Estimated by a model fitted to DFT

{"formula": "high-temperature BaSiO3(001)/trigonal CaMg2Sb2(10-11) stack", "xc": "ML-predicted r²SCAN+rVV10", "ideal work of separation [J/m2]": 0.71}
{"formula": "β-Co(111)/trigonal CaI2(0001) stack", "xc": "ML-predicted r²SCAN+rVV10", "remark": "this method failed a lab check: work of separation", "ideal work of separation [J/m2]": 0.33}
{"formula": "In(101) bonded to VN(110) (rock salt type)", "xc": "ML-predicted r²SCAN+rVV10", "remark": "this method has passed no lab check, and failed one on pairs that react", "ideal work of separation [J/m2]": 1.87}
{"formula": "orthorhombic ZnSb(010)/orthorhombic BaPdS2(110) stack", "xc": "ML-predicted r²SCAN+rVV10", "ideal work of separation [J/m2]": 0.41}
{"formula": "tetragonal Mo2N(001)/NaCl-type LiI(111) stack", "xc": "ML-predicted r²SCAN+rVV10", "remark": "this method failed a lab check: work of separation", "ideal work of separation [J/m2]": 0.63}
{"formula": "hexagonal Ti2AlC(0001)/orthorhombic Mo2C(101) stack", "xc": "ML-predicted r²SCAN+rVV10", "ideal work of separation [J/m2]": 4.58}
{"formula": "Sn(100) on HfSiO4(100) (zircon structure)", "xc": "ML-predicted r²SCAN+rVV10", "remark": "this method failed a lab check: a work of adhesion's change between two substrates", "ideal work of separation [J/m2]": 0.53}
{"formula": "tetragonal SrNb4O6(001)/body-centered cubic Na(110) stack", "xc": "ML-predicted r²SCAN+rVV10", "ideal work of separation [J/m2]": 1.03}
{"formula": "trigonal ZrTe2(0001)/hexagonal Sc2O2S(0001) stack", "xc": "ML-predicted r²SCAN+rVV10", "remark": "this method failed a lab check: work of separation", "ideal work of separation [J/m2]": 0.26}
{"formula": "P21/c Ca3WO6(001) on P4mm PbTiO3(100)", "xc": "ML-predicted r²SCAN+rVV10", "ideal work of separation [J/m2]": 2.94}
{"formula": "hexagonal La(0001)/cubic PtAl(100) stack", "xc": "ML-predicted r²SCAN+rVV10", "ideal work of separation [J/m2]": 2.86}
{"formula": "Ti(0001) bonded to CaWO4(112) (scheelite type)", "xc": "ML-predicted r²SCAN+rVV10", "remark": "this method failed a lab check: a work of adhesion's change between two substrates", "ideal work of separation [J/m2]": 2.32}
{"formula": "orthorhombic ScGe(001)/tetragonal LaCuOSe(101) stack", "xc": "ML-predicted r²SCAN+rVV10", "remark": "this method failed a lab check: work of separation", "ideal work of separation [J/m2]": 1.75}
{"formula": "body-centered cubic W(110)/monoclinic Co2Al9(101) stack", "xc": "ML-predicted r²SCAN+rVV10", "ideal work of separation [J/m2]": 4.28}
{"formula": "cubic Co2MnSi(110)/hexagonal PtSn(10-11) stack", "xc": "ML-predicted r²SCAN+rVV10", "ideal work of separation [J/m2]": 2.89}
{"formula": "Tl(0001) bonded to GeO2(110) (rutile structure)", "xc": "ML-predicted r²SCAN+rVV10", "remark": "this method failed a lab check: a work of adhesion's change between two substrates", "ideal work of separation [J/m2]": 0.74}
{"formula": "cubic ScB12(111)/NaCl-type NaI(100) stack", "xc": "ML-predicted r²SCAN+rVV10", "remark": "this method failed a lab check: work of separation", "ideal work of separation [J/m2]": 0.38}
{"formula": "Ir(111) on SnO(001) (litharge structure)", "xc": "ML-predicted r²SCAN+rVV10", "remark": "this method failed a lab check: a work of adhesion's change between two substrates", "ideal work of separation [J/m2]": 1.91}
{"formula": "hexagonal TaB2(0001)/monoclinic Pt6Si5(001) stack", "xc": "ML-predicted r²SCAN+rVV10", "ideal work of separation [J/m2]": 4.59}
{"formula": "K(110) on In2O3(11−20) (corundum structure)", "xc": "ML-predicted r²SCAN+rVV10", "remark": "this method failed a lab check: a work of adhesion's change between two substrates", "ideal work of separation [J/m2]": 1.12}
{"formula": "Pm-3m TlBr(100) on Fm-3m CaF2(110)", "xc": "ML-predicted r²SCAN+rVV10", "ideal work of separation [J/m2]": 0.33}
{"formula": "Cr(110) bonded to Mo2C(101) (ζ-Fe2N type)", "xc": "ML-predicted r²SCAN+rVV10", "remark": "this method has passed no lab check, and failed one on pairs that react", "ideal work of separation [J/m2]": 4.04}
{"formula": "body-centered cubic Nb(111)/grossite CaAl4O7(100) stack", "xc": "ML-predicted r²SCAN+rVV10", "remark": "this method failed a lab check: work of separation", "ideal work of separation [J/m2]": 1.44}
{"formula": "monoclinic BiVO4(110)/trigonal Se(10-10) stack", "xc": "ML-predicted r²SCAN+rVV10", "ideal work of separation [J/m2]": 0.3}